Properties predicted by machine learning for possibly hypothetical materials.

Crystal & Space group & Method & ħω_p (max) [eV] \\
\hline
Sr$_2$F$_3$Mg$_4$ & P$\bar{3}$m1, #164 & ML-r2SCAN & 4.28 \\
Mn$_8$V$_3$Re$_3$SiSn & P$\bar{4}$m2, #115 & ML-r2SCAN & 2.71 \\
Ti$_6$Ni$_5$In intermetallic & P$\bar{1}$, #2 & ML-r2SCAN & 2.39 \\
titanium tantalum carbide Ti$_3$Ta$_5$C$_4$ & Pmc2$_1$, #26 & ML-r2SCAN & 3.55 \\